Estimates, from a fitted model

For each compound: ML-estimated indentation hardness [gigapascals]; ML-estimated linear thermal expansion coefficient [10⁻⁶/K]; ML-estimated polycrystalline bulk modulus [gigapascals]
CeSiRh₃ = 5.8 9.9 150
Fm-3m Hf0.8Nb0.2C = 27.8 7.6 248
Rh₀.₉₇₈Ru₀.₀₂₆Pt₀.₀₀₆Pd₀.₀₀₁₅Ni₀.₀₀₄₅As = 7.3 11.1 171
VCoO₄ = 8.6 9.1 85
Pb₀.₉Ba₀.₁S = 0.84 20.3 48.1
Zn0.22Ni0.74Pt0.89Al0.15 = 3.65 11.9 220
ScTiNbVWC₅ = 26.8 7.5 260
Cu₃Sb₄ = 3.04 15.2 68